# Neural-network predictions for known or invented materials

With ML-r²SCAN+U, we obtain for Sr2CuSi2O7 (P-42_1m) (remark: without LO-TO splitting) a top zone-centre optical mode of 1028 cm-1. With ML-r²SCANh, we obtain for AgBi2InS5 (Cmc21) (remark: without LO-TO splitting) a top zone-centre optical mode of 335 cm-1. Calculations on La2MgZrAl7NO15 (P2_1/c) with ML-DFT-r2SCAN (remark: without LO-TO splitting) yield a top zone-centre optical mode of 928 cm-1. Calculations on SrUCo(PO4)2 (P-1) with ML-PBEsol+U (remark: without LO-TO splitting) yield a top zone-centre optical mode of 1104 cm-1. With ML-r²SCAN+U, we obtain for CuAl3O5 (P-1) (remark: without LO-TO splitting) a top zone-centre optical mode of 847 cm-1. Calculations on Hf6CuBi2 (P-62m) with ML-DFT-r2SCAN (remark: without LO-TO splitting) yield a top zone-centre optical mode of 206 cm-1. With ML-r²SCAN+rVV10, we obtain for Cu4ZrTe4 (Pnma) (remark: without LO-TO splitting) a top zone-centre optical mode of 236 cm-1. With ML-PBE0, we obtain for ZrCu2O2 (I4_1/amd) (remark: without LO-TO splitting) a top zone-centre optical mode of 699 cm-1. With ML-DFT-r2SCAN, we obtain for Co4InGe3 (R3) (remark: without LO-TO splitting) a top zone-centre optical mode of 295 cm-1. With ML-DFT-r2SCAN, we obtain for HfZrIr2Sb2 (Pm) (remark: without LO-TO splitting) a top zone-centre optical mode of 211 cm-1. With ML-DFT-r2SCAN, we obtain for Ba6N2Te3 (R-3c) (remark: without LO-TO splitting) a top zone-centre optical mode of 391 cm-1. With ML-DFT-r2SCAN, we obtain for YIn(TaO4)2 (I-4m2) (remark: without LO-TO splitting) a top zone-centre optical mode of 870 cm-1. With ML-DFT-r2SCAN, we obtain for Ba2LuScH2S2O2 (I4/mmm) (remark: without LO-TO splitting) a top zone-centre optical mode of 1417 cm-1. With ML-DFT-r2SCAN, we obtain for Zn3PN (Pnma) (remark: without LO-TO splitting) a top zone-centre optical mode of 554 cm-1. Calculations on Na2Cr2HfS6 (C2/m) with ML-r²SCAN+rVV10 (remark: without LO-TO splitting) yield a top zone-centre optical mode of 352 cm-1. With ML-r²SCAN+U, we obtain for CsFeF4 (Pbcm) (remark: without LO-TO splitting) a top zone-centre optical mode of 584 cm-1. Calculations on AsGa2S4 (P4/nnc) with ML-DFT-r2SCAN (remark: without LO-TO splitting) yield a top zone-centre optical mode of 414 cm-1. With ML-r²SCAN+U+rVV10, we obtain for FeSbO2F2 (C2/c) (remark: without LO-TO splitting) a top zone-centre optical mode of 716 cm-1. With ML-DFT-r2SCAN, we obtain for ZrMo2O8 (P-3m1) (remark: without LO-TO splitting) a top zone-centre optical mode of 1016 cm-1. Calculations on Gd3VO7 (R3m) with ML-DFT-r2SCAN (remark: without LO-TO splitting) yield a top zone-centre optical mode of 876 cm-1. With ML-DFT-HSE06, we obtain for BaZr2O5 (Cmcm) (remark: without LO-TO splitting) a top zone-centre optical mode of 776 cm-1. With ML-DFT-r2SCAN, we obtain for Zn2ZrTiN4 (P3m1) (remark: without LO-TO splitting) a top zone-centre optical mode of 710 cm-1. With ML-r²SCAN+U, we obtain for Bi2MnTiO6 (R3) (remark: without LO-TO splitting) a top zone-centre optical mode of 672 cm-1. Calculations on LaVO3 (P-1) with ML-r²SCAN+U (remark: without LO-TO splitting) yield a top zone-centre optical mode of 665 cm-1.